Formula	Theory	Remark	ε(0)
28.9Nb2O5-28.9Ta2O5-34.7ZrO2-7.4B2O3 glass (mol%)	ML-r2SCAN meta-GGA	a learned potential made the glass	19.2
Sb73As8S8Se11 glass	ML-r2SCAN meta-GGA	a learned potential made the glass	40.9
Sb39Ge14Se41Te6 glass	ML-r2SCAN meta-GGA	a learned potential made the glass	27.4
Hf0.83Al0.17O1.346N0.38 glass	ML-r2SCAN meta-GGA	a learned potential made the glass	20.0
Al0.66Hf0.2Si0.14O0.668N0.668 glass	ML-r2SCAN meta-GGA	a learned potential made the glass	12.0
34.8Y2O3-55.1SiO2-10.1Al2O3 glass (mol%)	ML-r2SCAN meta-GGA	a learned potential made the glass	11.2
42.4SnO2-36.4MgO-11.5Bi2O3-9.7In2O3 glass (mol%)	ML-r2SCAN meta-GGA	a learned potential made the glass	16.3
46Bi2O3-54SiO2 glass (mol%)	ML-r2SCAN meta-GGA	a learned potential made the glass	17.6
Ge24Ga54Ag22 glass	ML-r2SCAN meta-GGA	a learned potential made the glass	22.9
Ge41Se26S33 glass	ML-r2SCAN meta-GGA	a learned potential made the glass	12.4
30.3Ta2O5-49.7ZrO2-7.6Bi2O3-12.4TiO2 glass (mol%)	ML-r2SCAN meta-GGA	a learned potential made the glass	22.1
Si11B8N51H30 glass (1.950 g/cc)	ML-r2SCAN meta-GGA	a learned potential made the glass	5.04
amorphous Si56Al33Ti11 oxide	ML-r2SCAN meta-GGA	a learned potential made the glass	5.75
Si56H44 glass (2.113 g/cc)	ML-r2SCAN meta-GGA	a learned potential made the glass	11.7
Si60C19H21 glass (1.839 g/cc)	ML-r2SCAN meta-GGA	a learned potential made the glass	10.9
72.3SiO2-13Al2O3-14.7GeO2 glass (mol%)	ML-r2SCAN meta-GGA	a learned potential made the glass	4.65
amorphous Si64Mg18Zr10Ni8 oxynitride with 5% N	ML-r2SCAN meta-GGA	a learned potential made the glass	6.77
Sb45Se17Ta38 glass	ML-r2SCAN meta-GGA	a learned potential made the glass	23.3
amorphous Ta45Al32Bi23 oxide	ML-r2SCAN meta-GGA	a learned potential made the glass	16.8
91.9ZrO2-8.1Al2O3 glass (mol%)	ML-r2SCAN meta-GGA	a learned potential made the glass	21.9
amorphous Mg56La40Lu4 oxide	ML-r2SCAN meta-GGA	a learned potential made the glass	18.2
B0.54Si0.46O0.92N0.54 glass	ML-r2SCAN meta-GGA	a learned potential made the glass	4.51
P56S44 glass	ML-r2SCAN meta-GGA	a learned potential made the glass	7.12
amorphous Si34Ti42H15Ni9 at 2.526 g/cm³	ML-r2SCAN meta-GGA	a learned potential made the glass	17.3
Zn35Ge41Te24 glass	ML-r2SCAN meta-GGA	a learned potential made the glass	19.9
62La2O3-38Ta2O5 glass (mol%)	ML-r2SCAN meta-GGA	a learned potential made the glass	22.3
amorphous Si91Hf9 oxynitride with 7% N	ML-r2SCAN meta-GGA	a learned potential made the glass	4.74
33.6Nb2O5-22.7Ta2O5-43.8TiO2 glass (mol%)	ML-r2SCAN meta-GGA	a learned potential made the glass	23.8
39.9In2O3-35MgO-15.4GeO2-9.8ZnO glass (mol%)	ML-r2SCAN meta-GGA	a learned potential made the glass	13.8
Si6Se85S9 glass	ML-r2SCAN meta-GGA	a learned potential made the glass	7.32
amorphous Au67Ca33 oxide	ML-r2SCAN meta-GGA	a learned potential made the glass	13.6
Si0.68Al0.21Ba0.11O0.819N0.644 glass	ML-r2SCAN meta-GGA	a learned potential made the glass	8.2